Estimated by a model fitted to DFT

Calculations on P4/mmm FePt(001) on I-4 Cu2ZnGeTe4(001) with surrogate r²SCAN+rVV10 (remark: this method failed a lab check: work of separation) yield a work of separation of 2.85 J/m2. Calculations on I4/mmm Rb2HgO2 (001)/R-3m NaHoS2 (0001) with surrogate r²SCAN+rVV10 yield a work of separation of 0.68 J/m2. Calculations on Fdd2 Y3Ge5 (001)/P63/mmc Cd (10-10) with surrogate r²SCAN+rVV10 yield a work of separation of 1.33 J/m2. With surrogate r²SCAN+rVV10, we obtain for Cmcm YGe3 (010)/I4/m Zr5Te4 (100) a work of separation of 0.94 J/m2. Calculations on P-6m2 LiPd (10-11)/P4/mbm Hf3Si2 (100) with surrogate r²SCAN+rVV10 yield a work of separation of 3.03 J/m2. Calculations on P63/mmc Hf (10-11)/Fm-3m Co (111) with surrogate r²SCAN+rVV10 yield a work of separation of 4.37 J/m2. Calculations on Pm-3m Ti3AlC (100)/Ccce AuSn4 (010) with surrogate r²SCAN+rVV10 yield a work of separation of 2.31 J/m2. Calculations on P4/nmm HfSiS (001)/P4/nmm ZrSiSe (001) with surrogate r²SCAN+rVV10 yield a work of separation of 1.05 J/m2. Calculations on P63/mcm Zr5Si3 (10-10)/P42/mnm SnO2 (100) with surrogate r²SCAN+rVV10 (remark: this method failed a lab check: work of separation) yield a work of separation of 5.15 J/m2. With surrogate r²SCAN+rVV10, we obtain for Fm-3m NbC (100)/Fm-3m ZrC (100) a work of separation of 1.76 J/m2. Calculations on I4/mmm TiAl3(112) on Pbcn V2C(110) with surrogate r²SCAN+rVV10 yield a work of separation of 3.74 J/m2. Calculations on P6/mmm YB2 (10-11)/Fddd TiSi2 (010) with surrogate r²SCAN+rVV10 yield a work of separation of 2.55 J/m2. Calculations on Fm-3m YP(100) on Pm-3m ThRh3(100) with surrogate r²SCAN+rVV10 yield a work of separation of 4.31 J/m2. With surrogate r²SCAN+rVV10, we obtain for Fm-3m Ac (111)/Pmmn Cu3Al (100) a work of separation of 2.51 J/m2. With surrogate r²SCAN+rVV10, we obtain for Au (001) on NbB (111) (remark: this method has passed no lab check, and failed one on pairs that react) a work of separation of 3.32 J/m2. Calculations on P-6m2 WC (10-10)/F-43m AlSb (100) with surrogate r²SCAN+rVV10 (remark: this method failed a lab check: work of separation) yield a work of separation of 2.49 J/m2. Calculations on P63/mmc PdTe (10-11)/I-42m V3S (100) with surrogate r²SCAN+rVV10 yield a work of separation of 2.55 J/m2. With surrogate r²SCAN+rVV10, we obtain for Pm-3m YbHg (111)/Im-3m Ta (110) a work of separation of 2.51 J/m2. Calculations on Al3Sc (111) on Pd2Si (11−21) with surrogate r²SCAN+rVV10 (remark: this method has passed no lab check, and failed one on pairs that react) yield a work of separation of 2.85 J/m2. Calculations on Pm-3m ScRh3 (110)/Pbam Y4C5 (010) with surrogate r²SCAN+rVV10 yield a work of separation of 4.03 J/m2. With surrogate r²SCAN+rVV10, we obtain for Fm-3m HfN (100)/Fd-3m Si (111) (remark: this method failed a lab check: work of separation) a work of separation of 2.47 J/m2. With surrogate r²SCAN+rVV10, we obtain for P-62m TaN (10-10)/Fm-3m TbTe (100) a work of separation of 2.26 J/m2. Calculations on Cc Ga2Se3 (010)/F-43m InAs (110) with surrogate r²SCAN+rVV10 yield a work of separation of 0.62 J/m2. Calculations on Fm-3m Mg2Si (111)/P63/m Si3N4 (0001) with surrogate r²SCAN+rVV10 yield a work of separation of 2.66 J/m2.